{"compound": "Lu2Th(CN2)5", "space_group": "P2/m", "system": "(101) surface", "method": "ML-r2SCAN meta-GGA", "VBM depth below vacuum [eV]": 6.2}
{"compound": "TiN on c-BN(110)", "method": "ML-r2SCAN with HSE06 band edges", "remark": "this method failed a lab check", "φBn [eV]": 2.9}
{"compound": "Co₂Sc₃Hg₂N₃", "space_group": "No. 139", "method": "ML-r2SCAN meta-GGA", "plasma frequency [eV]": 3.3}
{"compound": "film of LaZn on AlGaN₂(0001)", "method": "ML-r2SCAN meta-GGA", "interfacial energy σ [J m-2]": 0.2}
{"compound": "LaN(100)/CuInSe₂(101)", "method": "ML-r2SCAN+rVV10", "remark": "this method failed a lab check", "interfacial work of separation [J m-2]": 0.9}
{"compound": "IrMoO₅", "space_group": "No. 42", "method": "ML-r2SCAN meta-GGA", "orientation-averaged linear expansion coefficient α(300 K) [ppm/°C]": 5}
{"compound": "TbBr₃ (terbium(III) bromide)", "space_group": "No. 194", "method": "ML-r2SCAN+rVV10", "conduction-band effective mass [mₑ]": 0.9}
{"compound": "Li3Ta3OSe2F12", "space_group": "P4/n", "method": "ML-r2SCANh", "electronic contribution to the dielectric constant": 2.6}
{"compound": "TiNb₇Se₄", "space_group": "No. 187", "method": "ML-rev-vdW-DF2", "predicted Eg [eV]": 0.0}
{"compound": "Ca₃(PO₄)₂ (tricalcium phosphate)", "space_group": "No. 38", "system": "magnesium dopant on a calcium site (MgCa), under the most favorable growth conditions for the defect", "method": "ML-r2SCAN+rVV10 with HSE06 band edges", "remark": "further charges may be stable", "formation energy ΔEf with the Fermi level at the center of the bandgap [eV]": 0.7}
{"compound": "La₂AcPo₃", "space_group": "No. 164", "method": "ML-r2SCAN meta-GGA", "plasma frequency [eV]": 3.9}
{"compound": "Pd₅B(110) slab", "space_group": "No. 12", "method": "ML-r2SCAN meta-GGA", "specific surface energy [J m-2]": 1.6}
{"compound": "InITe₃ in bilayer form", "method": "ML-r2SCAN+rVV10", "remark": "this method failed a lab check", "work of adhesion [J m-2]": 0.27}
{"compound": "BaTiO₃/K₀.₅Ag₀.₅Ta₀.₂₅Nb₀.₇₅O₃ on PbSnO₃(001)", "method": "an ML model of a dielectric-dependent hybrid+SOC", "remark": "this method failed a lab check", "valence-band offset (BaTiO₃ minus K₀.₅Ag₀.₅Ta₀.₂₅Nb₀.₇₅O₃) [eV]": 0.0}
{"compound": "Nd2Rh3Ge", "space_group": "R-3m", "system": "(12-32) surface", "method": "ML-r2SCAN meta-GGA", "WF [eV]": 3.3}
{"compound": "Hf8Si7Ni8Sn7", "space_group": "P3m1", "method": "ML-r2SCAN meta-GGA", "predicted Eg [eV]": 0.0}
{"compound": "Ba₁₀CeHfAs₈F₄", "space_group": "No. 118", "method": "ML-HSE06 hybrid DFT", "electronic contribution to the dielectric constant": 7.0}
{"compound": "La2Al", "space_group": "I4/mcm", "system": "(210) surface", "method": "ML-r2SCAN meta-GGA", "WF [eV]": 3.0}
{"compound": "Zr(101̄1)/Sn₂S₃(001)", "method": "ML-r2SCAN+rVV10 with HSE06 band edges", "remark": "this method failed a lab check", "φBn [eV]": 0.4}
{"compound": "La₂TiNbSi₄C₈", "space_group": "No. 166", "method": "ML-r2SCAN+rVV10", "bulk elastic modulus [GPa]": 196}
{"compound": "Na₃Sb(0001)/AlAs(110) interface", "method": "ML-r2SCAN+rVV10 with HSE06 band edges", "valence-band offset (Na₃Sb minus AlAs) [eV]": 1.1}
{"compound": "NiTh₂O₄", "space_group": "No. 164", "system": "oxygen vacancy diffusion, path: the easiest", "method": "ML-r2SCAN on a learned potential's paths", "activation energy for migration [eV]": 0.8}
{"compound": "amorphous Sb7Ta10Se71Te12", "method": "ML-r2SCAN meta-GGA", "remark": "a learned potential made the glass", "dielectric constant κ (static)": 17}
{"compound": "Na3FeO3", "space_group": "P42/mnm", "system": "(101) surface", "method": "ML-r2SCAN meta-GGA", "VBM depth below vacuum [eV]": 3.2}